# Neural-network predictions for possibly hypothetical materials (not simulated directly)

NbRu2 (Fd-3m) by ML-r²SCAN -> vibrational free energy F_vib at T = 100 K 24.5 meV atom⁻¹